The following values are all machine-learning estimates of the named functional's results, rather than calculations or measurements. Some random noise has been added.

Modelling Ir(111) deposited over O at 9.0 atoms per nm² on Sr-ended SrHfO<sub>3</sub>(010) (orthorhombic perovskite type) (remark: this method failed a lab check: a work of adhesion's change between two substrates) with estimated r2SCAN+rVV10, one finds that the work of separation is 0.7 J/m^2.
For the O_Ge–Cd_Ge pair in zinc-blende Si₀.₅Ge₀.₅ (chemically ordered alloy), the binding energy Eb (neutral pair from neutral constituents, energy cost of separating the pair) at the estimated HSE06 level of theory is about 1.34 eV.
System: the Nb_Ge-Coᵢ complex in diamond-cubic germanium; functional: estimated HSE06; binding energy (positive if they attract) (between neutral defects): 1.1 eV.
Here the segregation energy (minimum dopant energy over interface sites minus its energy within the semiconductor) for an extra N atom between lattice sites at the interface of Si(110) with an overlayer of GdSi<sub>2</sub> (remark: an idealized interface) is given by estimated r2SCAN as -3.01 eV.
The estimated r2SCAN result for the minimum segregation energy (interface minus semiconductor interior, at the most favourable site) of S at a site normally held by Si at the Si(001) face beneath a layer of ScB<sub>2</sub> (relaxed from COD 1510831) (remark: an idealized interface) is about -3.2 eV.
We consider an extra Au atom between lattice sites at the interface between Pt and Ge(001) (remark: an idealized interface), for which the estimated r2SCAN segregation energy is -2.4 eV.
Note on substitutional As on the Ge site at the interface of Be (hcp) on Ge(110) (remark: an idealized interface): interfacial segregation energy with estimated r2SCAN is -1.0 eV.
If you need the association energy (energy cost of separating the pair) for neutral defects for the B-Au pair (B_Mg–Au_i) in MgO, estimated HSE06 gives about 6.7 eV.
